Approximate values: calculated results with some random noise added.

Based on approximate HSE06 (VASP, on a learned potential's structure, coarse mesh), the segregation energy per defect for a Σ11(113) grain boundary in Ir with P for its roomy atom is estimated at -1.89 eV.
In the case of the Ir Σ19(331) GB with interstitial Si at site 1, the segregation energy per defect from approximate DFT-r2SCAN is -1.15 eV.
The entry for a (101̄5) grain boundary in ruthenium with carbon filling interstices 1 and 2 and oxygen replacing the host atom at the crowded site records the approximate r2SCAN (Ansatz, on a learned potential's structure, mesh ang: 32) segregation energy per defect as about -1.6 eV.
The approximate LDA (VASP, on a learned potential's structure) data give the segregation energy per defect for the Cu Σ13(510) GB (structure 2) with two vacancies (one at the loose site, one at the tight site) as -0.96 eV.
Here the segregation energy per defect for the Cu Σ5(210) grain boundary with C at interstitial site 2 is given by approximate r2SCAN (Ansatz, on a learned potential's structure, mesh ang: 32) as about -0.9 eV.
Turning to a Σ11(113) grain boundary in Rh with B in hole 1 and B in hole 2, the approximate DFT-r2SCAN segregation energy per defect amounts to about -0.60 eV.
The segregation energy per defect that approximate r2SCAN (VASP) assigns to a Σ27(115) cobalt grain boundary with silicon replacing the host atom at the crowded site is about -0.36 eV.
In approximate LDA (Quantum ESPRESSO, on a learned potential's structure), the segregation energy per defect associated with a Σ17(410) grain boundary in Mo with B at interstitial site 1 is -3.82 eV.
At the approximate DFT-r2SCAN level, the segregation energy per defect for a Σ3(111) W GB with F inserted in cavity 1 is -3.09 eV.
We report the approximate DFT-r2SCAN segregation energy per defect for a (101̄5) GB in Ru (configuration 2) with interstitial O at site 2 as about -2.29 eV.
The predicted segregation energy per defect for the Σ3(111) iridium grain boundary with hydrogen in interstice 1 and carbon replacing the host atom at the tight site, using approximate r2SCAN (Ansatz, relaxing), is about -0.92 eV.
For the segregation energy per defect of a Σ = 11 (113) grain boundary in copper modeled in a 2-fold cell with an interstitial oxygen impurity at site 1, approximate r2SCAN (VASP, on a learned potential's structure, coarse mesh) yields -0.99 eV.
With the approximate r2SCAN (Ansatz, on a learned potential's structure, mesh ang: 32, spin orbit: True) functional, the segregation energy per defect for a Σ3(112) W GB with N inserted in cavity 1 works out to about -2.0 eV.
For the S-doped Cu Σ11(113) grain boundary with one loose-site substitution per 3-fold cell, approximate LDA (Quantum ESPRESSO, on a learned potential's structure, mesh ang: 38) gives the segregation energy per defect as -0.3 eV.
The approximate LDA (VASP) value of the segregation energy per defect for a Σ3(111) grain boundary in Co with N for its tight atom, in a 4-fold cell is 2.40 eV.
